Cr4GaC2P [P-6m2] | ML-r2SCAN meta-GGA | interband ε<sub>2</sub> at 2 eV: 23.0
Gd<sub>2</sub>Ge<sub>4</sub>O<sub>11</sub> [C2/c] | ML-r2SCAN meta-GGA | vibrational contribution to the free energy at 600 K: -41 meV atom⁻¹